Machine-learning estimates, not calculations

Compound	Functional	Remark	Result
Cu(110) on Ba<sub>3</sub>SiO<sub>5</sub>(001)	surrogate r2SCAN+rVV10	this method failed a lab check: work of separation	interface separation energy 1.14 J/m2
Pd<sub>3</sub>Sn(100) on SrHCl(001)	surrogate r2SCAN+rVV10	this method failed a lab check: work of separation	interface separation energy 0.75 J/m2
GaF<sub>3</sub>(01-12) on BiI<sub>3</sub>(01-12)	surrogate r2SCAN+rVV10	-	interface separation energy 0.25 J/m2
CuZn(110) on a Sr-terminated SrMoO<sub>3</sub>(001) substrate	surrogate r2SCAN+rVV10	this method has passed no lab check, and failed one on pairs that react	work of interfacial separation per unit area 1.17 J/m2
Nb<sub>4</sub>AlC<sub>3</sub>(0001) on TaSi<sub>2</sub>(10-11)	surrogate r2SCAN+rVV10	-	interface separation energy 4.08 J/m2
Im-3m Li(110) on Pm-3m ErMg(110)	surrogate r2SCAN+rVV10	-	interface separation energy 1.41 J/m2
RuSb<sub>2</sub>(110) on KMgF<sub>3</sub>(110)	surrogate r2SCAN+rVV10	-	interface separation energy 0.36 J/m2
hexagonal Co(0001) on GaO<sub>2</sub>H(100)	surrogate r2SCAN+rVV10	this method failed a lab check: work of separation	interface separation energy 0.81 J/m2